Crystal; Space group; System; Functional; Remark; Result
RuRh5Sb6; P21/m; (102) surface; ML-r²SCAN; -; work function Φ 4.8 eV
AlAs0.625Sb0.375/GaAs0.0625Sb0.9375, (001) orientation, at the in-plane lattice constant of In0.625Al0.375As; -; -; ML-HSE06 + spin-orbit coupling; this method failed a lab check; valence band lineup (AlAs0.625Sb0.375 measured from GaAs0.0625Sb0.9375) -0.9 eV
Ru(11-20) contact to 1L antimonene; -; -; ML-r2SCAN+rVV10; -; work of adhesion W_adh for rigid separation 4.7 J m⁻²
a-SiO2/a-HfO2 (oxide layer: 75% W + 25% Y); -; -; ML-r²SCAN; "a learned potential made the glass; this method failed a lab check; the HfO2 is largely crystalline"; change in threshold voltage -0.22 V
trigonal SrMg2Sb2(0001) covered by hexagonal BaNiO3(10-10); -; -; ML-r2SCAN+rVV10 with HSE06 band edges; -; valence band lineup (BaNiO3 measured from SrMg2Sb2) -2.8 eV
CaCu3GeTe4As2; P3; (2-1-11) surface plane; ML-r2SCAN+rVV10; -; surface energy per unit area 0.5 J m⁻²
Ca(001)/AlF3(01−12) interface; -; -; ML-r2SCAN+rVV10; this method failed a lab check; W_sep 1.3 J m⁻²
HgMg3Te4; P-43m; (221) surface plane, from the bulk band edges; ML-HSE06; -; E_vac − E_VBM 6.3 eV
Li2MoO4; R-3; -; ML-r2SCAN, with HSE06's ε∞; -; total (electronic + ionic) dielectric constant 5.2
Co2TeCl6; R-3; -; ML-r2SCAN+rVV10; -; CBM effective mass 7 mₑ
Ba3TiSn2Te9; P4/mmm; -; ML-r2SCAN+rVV10; -; modulus of rigidity 17 GPa
Ca5TaN5; Pbcm; -; ML-r²SCAN; -; K0 94 GPa